Surrogate-model predictions

Within ML-HSE06, Be on Si's site next to Te on Si's site in 3C-SiC is found to have a binding energy when E_F lies at mid-gap of 1.78 eV. Within ML-HSE06, the Si_Hf-Be_i pair in monoclinic HfO2 [P21/c] is found to have a defect-pair binding energy for Si_Hf(0) + Be_i(+2) → Si_Hf–Be_i(+2) of 1.22 eV.